Approximate values: calculated results with some random noise added.

The (+1/0) defect level above the top of the valence band obtained with approximate HSE for the (B_Si–S_Si) defect complex in Si is about 0.54 eV.
Applied to Zr on Sc's site next to a vacancy of O in cubic Sc2O3 (Ia-3), approximate HSE gives the (-1/-2) defect level above the top of the valence band as about 5.33 eV.
The (+1/0) defect level above the top of the valence band that approximate PBE0 assigns to F on O's site next to Si on Hf's site in monoclinic HfO2 (P21/c) is about 5.0 eV.
The approximate r²SCAN (+3/+2) defect level above the top of the valence band for the (As_Si–S_C) defect complex in 4H-SiC is about 0.83 eV.
Modelling the (W_Hf–H_i) defect complex in monoclinic HfO2 with approximate PBE0, one finds that the (+2/+1) defect level above the top of the valence band is about 3.73 eV.
Estimated (0/-2) defect level above the top of the valence band for a vacancy of In next to a vacancy of P in zinc-blende InP (F-43m) (approximate HSE): about 0.32 eV.
When the (F_S–V_Mo) defect complex in 2H-MoS2 is treated with approximate HSE, the acceptor ionization energy (0/-1) is 0.72 eV.
Q: What is the approximate PBE0 (0/-2) defect level above the top of the valence band for O_i in hexagonal La2O3 (P-3m1)? A: about 2.41 eV.
Q: What is the approximate HSE (+5/+1) defect level above the top of the valence band for the (Be_Ga–P_N) defect complex in GaN (remark: Be_Ga–P_N(+5) can rearrange into a lower defect; Be_Ga–P_N(+5) has rearranged away from the named sites; Be_Ga–P_N(+5) may not be converged; Be_Ga–P_N can rearrange into a lower defect)? A: about 0.31 eV.
At the approximate HSE level, the (-4/-5) defect level above the top of the valence band for Al on Hf's site next to Ta on Hf's site in HfO2 (Pca21) (remark: some electrons of Al_Hf–Ta_Hf(-4) may be the host's own; Al_Hf–Ta_Hf(-4) may not be converged; some electrons of Al_Hf–Ta_Hf(-5) may be the host's own; Al_Hf–Ta_Hf(-5) may not be converged) is 5.7 eV.
Evaluating the (-1/-2) defect level above the top of the valence band for the (Au_Si–C_i) defect complex in Si (remark: Au_Si–C_i(-1) can rearrange into a lower defect; Au_Si–C_i can rearrange into a lower defect) with approximate HSE gives 1.2 eV.
Within the approximate r²SCAN approximation, the (-2/-3) defect level above the top of the valence band for a vacancy of S next to a vacancy of W in 2H-WS2 (P63/mmc) (remark: v_S–v_W(-3) may not be converged; at or just beyond a band edge in HSE06) takes the value about 0.80 eV.
When N_B in h-BN (remark: N_B(+2) may not be converged) is treated with approximate r²SCAN, the (+2/+1) defect level above the top of the valence band is about -0.13 eV.
If approximate PBE0 is used for the (C_O–F_i) defect complex in monoclinic ZrO2 (remark: C_O–F_i(-1) can rearrange into a lower defect; the host may rearrange around C_O–F_i(-1); C_O–F_i can rearrange into a lower defect), the resulting (-1/-3) defect level above the top of the valence band is about 4.2 eV.
In this work, the acceptor ionization energy (0/-1) for the (V_Ge–V_Si) defect complex in zincblende SiGe (F-43m, atomically ordered alloy) (remark: v_Ge–v_Si(0) can rearrange into a lower defect; v_Ge–v_Si can rearrange into a lower defect) at the approximate HSE level is 0.42 eV.
Property: (+7/+5) defect level above the top of the valence band; system: C on O's site next to F on O's site in alpha-Al2O3 (R-3c) (remark: C_O–F_O(+7) has rearranged away from the named sites; C_O–F_O(+7) may not be converged; C_O–F_O(+5) may not be converged; the host may rearrange around C_O–F_O(+5)); approximate PBE0 value: about 1.05 eV.
For a system consisting of a vacancy of O next to a vacancy of Sc in cubic Sc2O3 (Ia-3) (remark: the host may rearrange around v_O–v_Sc(+2)), the approximate HSE (+2/-1) defect level above the top of the valence band is 1.2 eV.
For the (-1/-2) defect level above the top of the valence band for the (Be_Ga–Ga_As) defect complex in GaAs, the approximate HSE value is about 1.20 eV.
